Machine-learning estimates, not calculations

With ML-estimated r2SCAN+rVV10, we obtain for the NiMnSb(111) [F-43m]/HfS2(0001) [P-3m1] interface (remark: this method failed a lab check: work of separation) a work of separation of 1.28 J/m².
Calculations on the MgSe2(110) [Pa-3]/MgH2(110) [P4_2/mnm] interface with ML-estimated r2SCAN+rVV10 yield a work of separation of 0.98 J/m².
Calculations on Pbcn W2C(010) on R-3m SmSI(0001) with ML-estimated r2SCAN+rVV10 (remark: this method failed a lab check: work of separation) yield a work of separation of 0.87 J/m².
With ML-estimated r2SCAN+rVV10, we obtain for the ScRh3(110) [Pm-3m]/Ta3B2(110) [P4/mbm] interface a work of separation of 5.22 J/m².
Calculations on the WN(10-10) [P-6m2]/CuAlO2(10-10) [P6_3/mmc] interface with ML-estimated r2SCAN+rVV10 (remark: this method failed a lab check: work of separation) yield a work of separation of 0.97 J/m².
With ML-estimated r2SCAN+rVV10, we obtain for Imm2 Cu2GeTe3(101) on P4/mmm CuAu(101) a work of separation of 1.42 J/m².
With ML-estimated r2SCAN+rVV10, we obtain for the CoGe(100) [C2/m]/TiGa3(101) [I4/mmm] interface a work of separation of 3.13 J/m².
With ML-estimated r2SCAN+rVV10, we obtain for the ScRh3(110) [Pm-3m]/Ta(110) [Im-3m] interface a work of separation of 5.45 J/m².
With ML-estimated r2SCAN+rVV10, we obtain for the TaRu(101) [P4/mmm]/WSi2(101) [I4/mmm] interface a work of separation of 4.39 J/m².
With ML-estimated r2SCAN+rVV10, we obtain for the NbIr3(100) [Pm-3m]/WB(112) [I4_1/amd] interface a work of separation of 5.25 J/m².
With ML-estimated r2SCAN+rVV10, we obtain for LaGaO3(120) (orthorhombic perovskite structure) covered by K(110) (remark: this method failed a lab check: a work of adhesion's change between two substrates) a work of separation of 0.76 J/m².
With ML-estimated r2SCAN+rVV10, we obtain for Sr(001) on MgSiN2(100) (β-NaFeO2 structure) (remark: this method failed its lab check) a work of separation of 1.64 J/m².
Calculations on the NbP(101) [I4_1md]/Ba3SiO5(112) [I4/mcm] interface with ML-estimated r2SCAN+rVV10 (remark: this method failed a lab check: work of separation) yield a work of separation of 0.81 J/m².
Calculations on the Ti(10-11) [P6_3/mmc]/NdMg2(111) [Fd-3m] interface with ML-estimated r2SCAN+rVV10 yield a work of separation of 2.66 J/m².
Calculations on the Ir(111) [Fm-3m]/La4O4Se3(110) [Amm2] interface with ML-estimated r2SCAN+rVV10 (remark: this method failed a lab check: work of separation) yield a work of separation of 1.79 J/m².
Calculations on the SrN2O6(110) [Pa-3]/Cu3TaSe4(110) [P-43m] interface with ML-estimated r2SCAN+rVV10 yield a work of separation of 0.56 J/m².
Calculations on the YF3(101) [Pnma]/MgAl2Se4(0001) [R-3m] interface with ML-estimated r2SCAN+rVV10 yield a work of separation of 0.26 J/m².
Calculations on the PrOBr(001) [P4/nmm]/YNiSb(100) [F-43m] interface with ML-estimated r2SCAN+rVV10 yield a work of separation of 0.51 J/m².
With ML-estimated r2SCAN+rVV10, we obtain for PtCoO2(11−20) (delafossite structure) covered by Y(0001) (remark: this method has passed no lab check, and failed one on pairs that react) a work of separation of 4.74 J/m².
Calculations on the Cu(111) [Fm-3m]/KI(100) [Fm-3m] interface with ML-estimated r2SCAN+rVV10 (remark: this method failed a lab check: work of separation) yield a work of separation of 0.43 J/m².
Calculations on the TlCl(110) [Pm-3m]/Gd2O3(110) [Ia-3] interface with ML-estimated r2SCAN+rVV10 yield a work of separation of 1.01 J/m².
Calculations on the PdGe(101) [Pnma]/ScSe(100) [Fm-3m] interface with ML-estimated r2SCAN+rVV10 yield a work of separation of 1.53 J/m².
Calculations on the Ru2Si(001) [Pnma]/TiC(100) [Fm-3m] interface with ML-estimated r2SCAN+rVV10 yield a work of separation of 3.02 J/m².
With ML-estimated r2SCAN+rVV10, we obtain for the CrSb(0001) [P6_3/mmc]/PtSb(10-10) [P6_3/mmc] interface a work of separation of 1.96 J/m².
With ML-estimated r2SCAN+rVV10, we obtain for the Pd(100) [Fm-3m]/LaLuO3(100) [Pnma] interface (remark: this method failed a lab check: work of separation) a work of separation of 1.69 J/m².
Calculations on the TaMoN(001) [P4/nmm]/TaN(10-10) [P-62m] interface with ML-estimated r2SCAN+rVV10 yield a work of separation of 2.42 J/m².
Calculations on the LaYO3(001) [Pnma]/CuInSe2(110) [I-42d] interface with ML-estimated r2SCAN+rVV10 yield a work of separation of 0.91 J/m².
Calculations on the BaAg2(112) [Imma]/HoTl(110) [Pm-3m] interface with ML-estimated r2SCAN+rVV10 yield a work of separation of 1.57 J/m².
With ML-estimated r2SCAN+rVV10, we obtain for P-62m Pd2Ge(11-21) on Fm-3m Pt(111) a work of separation of 3.48 J/m².
Calculations on the LiZn(100) [Fd-3m]/Pd(100) [Fm-3m] interface with ML-estimated r2SCAN+rVV10 yield a work of separation of 3.52 J/m².
With ML-estimated r2SCAN+rVV10, we obtain for P63/mmc Ta2GaC(0001) on Fm-3m NaBr(100) (remark: this method failed a lab check: work of separation) a work of separation of 0.48 J/m².
With ML-estimated r2SCAN+rVV10, we obtain for the MgPd(111) [Pm-3m]/Ti5Si3(0001) [P6_3/mcm] interface a work of separation of 3.92 J/m².